Compound, Functional, Remark, Work of separation [J/m²]
Pm-3m Mg3NF3(100)/I41/a SrAu2O4(110), ML-r2SCAN+rVV10, this method failed a lab check, 1.64
R-3m B6P(01-12)/Amm2 KNbO3(100), ML-r2SCAN+rVV10, this method failed a lab check, 1.29
Fm-3m Pt(100) on Fm-3m YP(100), ML-r2SCAN+rVV10, this method failed a lab check, 3.35
Pm-3m HoHg(111)/P6/mmm HfB2(10-11), ML-r2SCAN+rVV10, this method failed a lab check, 2.76
Cmcm ZrTe5(010)/P63/mmc Co(0001), ML-r2SCAN+rVV10, this method failed a lab check, 1.26
Pnma YCuS2(100)/Fm-3m HoTe(100), ML-r2SCAN+rVV10, this method failed a lab check, 0.81
Amm2 La4O4Se3(110)/Fm-3m BaO(100), ML-r2SCAN+rVV10, this method failed a lab check, 0.77
"Pbcn AlTaO4(010) on R-3c Al2O3(01-12), fit 2", ML-r2SCAN+rVV10, this method failed a lab check, 2.54